Wherever a method is named below, the value is a machine-learned estimate of what it would give, not a calculation or measurement. Some random noise has been added.

Entry for a complex of Cd on the Zn sublattice and the V_Zn defect at nearest-neighbour separation in ZnTe (F-43m): ML-estimated HSE06 neutral-pair binding energy = 0.3 eV.
Estimated interstitial detachment energy (cost of moving the added interstitial far from the cluster, all species neutral) for B at an interstitial site held at a single SbV defect in Ge (ML-estimated HSE06): 5.2 eV.
The ML-estimated HSE06 functional places the defect-defect binding energy for Ca substituting for Ge as a nearest neighbour of a vacancy left by a missing Ge atom in SiGe, ordered as zinc blende (the real alloy is random) (remark: all defects neutral) at 3.2 eV.
The ML-estimated r2SCAN functional places the segregation energy per atom (most stable interface position minus a position inside the semiconductor) for the Ag interstitial at the interface that Si(001) forms with Nb3Ge (remark: an idealized interface) at about -1.8 eV.
Question: For the Au(111)-on-BaO-ended cubic perovskite-type BaZrO3(001) interface carrying 8.0 F atoms per square nanometre (remark: not checked against measurements), what is the film-substrate work of separation (including relaxation, with the impurity remaining on the surface where it is more stable) in ML-estimated r2SCAN? Answer: 0.6 J/m².
In the ML-estimated r2SCAN description of an interface between Ta (bcc) and Si(001) containing interstitial H (remark: an idealized interface), the segregation energy (negative when the best interface site is more stable than a site inside the semiconductor) is -1.5 eV.
